Estimated by a model fitted to DFT

formula	space group	case	method	remark	result
HfZrO4	Pc	Ga on Hf's site next to Si on O's site, an ordered alloy	ML-estimated HSE06	-	complex binding energy ((Ga_Hf-Si_O)³⁺ from Ga_Hf⁻ + Si_O⁴⁺, positive = bound) 2.92 eV
rutile SnO₂	-	Lu_Sn–Na_Sn pair	estimated HSE06	shallow levels aren't counted	trap level Et − Ev (2-/-) 1.45 eV
α-quartz GeO₂	P3₁21	Crᵢ–Oᵢ pair	ML-HSE06	shallow levels aren't counted	trap level Et − Ev (0/+) 2.65 eV
ZnSe	F-43m	P migration by the vacancy mechanism, zinc-blende, on Se's site, paired with a vacancy of Se, charge +1	ML-estimated r²SCAN	-	migration barrier 1.73 eV
monoclinic ZrO₂	P2₁/c	interstitial Ti (Tiᵢ) diffusion, q = +3	ML-estimated r²SCAN	-	migration barrier 2.47 eV
alpha-quartz SiO2	P3221	As on Si's site next to interstitial Li	surrogate HSE06	-	complex binding energy ((As_Si-Liᵢ)²⁺ from As_Si⁺ + Liᵢ⁺, positive = bound) -1.31 eV
wurtzite AlN	P6₃mc	C_N–Ni_Al pair	surrogate HSE06	shallow levels aren't counted	trap level Et − Ev (2-/-) 2.91 eV
rhombohedral LaAlO₃	-	N_O–Zn_La pair	estimated HSE06	-	complex binding energy ((N_O-Zn_La)⁵⁺ from N_O⁴⁺ + Zn_La⁺, positive = bound) 1.49 eV